Estimates from a network trained on simulations for possibly hypothetical materials (not calculations)

With ML-r2SCAN, we obtain for the ScCo2/ZnO (10-10) metal-semiconductor junction a specific interface energy γi of -2.1 J/m2.
Calculations on orthorhombic InVO4 (011)/orthorhombic BaMgF4 (010) with ML-r²SCAN+rVV10 with HSE06 band edges yield an Ev(InVO4) - Ev(BaMgF4) of 1.9 eV.
With ML-r²SCAN+rVV10, we obtain for TiN(001) on HfO2(110) (polar orthorhombic hafnia structure) (remark: this method failed a lab check) a separation work of 1.6 J/m2.
Calculations on the (10-1) surface of O12Yb4Zr3 [No. 1] with ML-r2SCAN yield an ionization potential (IP) of 5.5 eV.
Calculations on the (100) surface of MgSb2 [Pnnm] with ML-r²SCAN+rVV10 yield a surface energy of 0.5 J/m2.
Calculations on the YNi/GaN (10-10) metal-semiconductor junction with ML-r2SCAN yield a specific interface energy γi of -0.4 J/m2.
With ML-r²SCAN+rVV10 with HSE06 band edges, we obtain for a tin-for-indium substitution in AgInSTe [No. 9] (growth conditions giving the lowest defect formation energy) (remark: further charges may be stable) a formation energy for EF in the middle of the band gap of 0.4 eV.
Calculations on amorphous SrO-Na2O-SiO2 (molar ratio 79.1:9.9:11) with ML-r²SCAN+rVV10 (remark: a learned potential made the glass) yield a formation energy per atom of -2.9 eV/atom.
Calculations on the K/GaN (0001) metal-semiconductor junction with ML-r²SCAN with HSE06 band edges (remark: this method failed a lab check) yield a ΦBn of 0.0 eV.
Calculations on the MoP/InAlAs2 (001) metal-semiconductor junction with ML-r²SCAN with HSE06 band edges (remark: this method failed a lab check) yield a ΦBn of 0.6 eV.
With ML-r²SCAN with HSE06 band edges, we obtain for a tin-on-strontium antisite in N2SnSr [No. 122] (remark: further charges may be stable) a charge-state transition level (+/0) referenced to the VBM of 1.1 eV.
With ML-r²SCAN+rVV10, we obtain for Au2Cs2Fr2Pb2Te7Zr [No. 21] an effective mass of electrons of 0.5 m_e.
Calculations on Li2Ni2Pd3 [No. 12] with ML-r2SCAN yield a ΔHf of -0.2 eV/atom.
Calculations on AgAlCa4K3S9Te3Y3 [No. 143] with ML-r2SCAN yield a compression modulus of 44 GPa.
Calculations on a neutral vacancy on the platinum sublattice in O48PtTe15 [No. 148] (in the platinum-rich limit) with ML-r2SCAN yield a defect formation energy of 7.9 eV.
With ML-r2SCAN, we obtain for CoFe4Ni [No. 12] an intraband plasma frequency of 6.4 eV.
With ML-r2SCAN, we obtain for the Ru/AlGaN2 (000-1) metal-semiconductor junction a specific interface energy γi of 2.6 J/m2.
Calculations on a neutral vacancy on the praseodymium sublattice in CuLiO8Pr4 [No. 65] (in the praseodymium-rich limit) with ML-r2SCAN yield a defect formation energy of 11.9 eV.
With ML-r2SCAN, we obtain for CuSb [No. 63] an intraband plasma frequency of 7.3 eV.
With ML-r²SCAN+rVV10, we obtain for Al3Li5SSc12Se24 [No. 6] a ΔHf of -1.8 eV/atom.
With ML-r2SCAN, we obtain for AgGa2Pd2Sc [No. 164] a predicted Eg of 0.0 eV.
With ML-r²SCAN+rVV10, we obtain for CdIn4P4S [R3m] a predicted Eg of 1.0 eV.
With ML-G0W0 with spin-orbit coupling, we obtain for GeInO [No. 62] a predicted Eg of 0.7 eV.
With ML-r²SCAN with HSE06 band edges, we obtain for a thulium-for-calcium substitution in double perovskite Ba2CaO6Te (growth conditions giving the lowest defect formation energy) (remark: further charges may be stable) a formation energy for EF in the middle of the band gap of -0.3 eV.